Estimates, from a fitted model

For each compound: ML-estimated Debye temperature [K]; ML-estimated ΔH_f [eV/atom]; ML-estimated highest Γ-point phonon frequency [cm⁻¹]
La3Ni1.6Zn0.4B2N2.9 | 345 -1.15 969
Hf$_{0.95}$Fe$_{0.05}$ | 194 -0.08 169
Ge$_4$Na$_9$ | 264 -0.16 243
NiSe$_{0.1}$S$_{1.9}$ | 413 -0.42 460
AgRh2Se2.6S1.4 | 193 -0.41 339
LuMgCu2 | 263 -0.22 246
Al$_2$InSb$_3$ | 259 -0.22 319
CoAsS$_{0.6}$Se$_{2.4}$ | 224 -0.31 368